Machine-learning estimates, not calculations

We ran surrogate HSE06 on vacancy-mediated Se diffusion in CaF2 (Fm-3m) (fluorite-type, on F's site, paired with a vacancy of F, charge 0) and found that its diffusion barrier is 1.98 eV.
We ran ML-estimated HSE06 on mobile interstitial As in charge state +3 in ZnS (zinc-blende) and found that its migration barrier is 1.22 eV.
We ran estimated r2SCAN on interstitial Mn atoms in charge state +1 in GeO2 (P42/mnm) (rutile) and found that its diffusion barrier is 0.53 eV.
When P migration by the interstitial mechanism in Cu2O (Pn-3m) (cuprite, charge +1) is calculated with surrogate r2SCAN, the migration barrier is 0.84 eV.
We ran ML-predicted r2SCAN on Ti migration by the interstitial mechanism in CdTe (F-43m) (zinc-blende, charge +2) and found that its migration barrier is 1.03 eV.
When Cr migration by the interstitial mechanism in HfZrO4 (Pc) (ordered ferroelectric, charge +6) is calculated with ML-r2SCAN, the migration barrier is 2.34 eV.
We ran ML-r2SCAN on vacancy-assisted Cd on Hf sites (with V_Hf) carrying total charge -6 in HfO2 (polar orthorhombic) and found that its migration energy is 2.36 eV.
When Nb_i in the +3 charge state in hexagonal La2O3 is calculated with estimated r2SCAN, the hopping barrier for long-range diffusion is 1.91 eV.
When interstitially diffusing S [+2] in GaAs (F-43m) (zinc-blende) is calculated with ML-estimated r2SCAN, the hopping barrier for long-range diffusion is 1.1 eV.
When mobile interstitial Ta with charge +2 in 3C-SiC is calculated with ML-r2SCAN, the energy barrier for diffusion (excluding formation) is 1.96 eV.
When interstitial Pd with charge +2 in β-Ga2O3 is calculated with estimated HSE06, the diffusion barrier is 0.93 eV.
We ran surrogate HSE06 on the Ta interstitial, q = 0 in rhombohedral LaAlO3 and found that its kinetic barrier to long-range diffusion is 1.59 eV.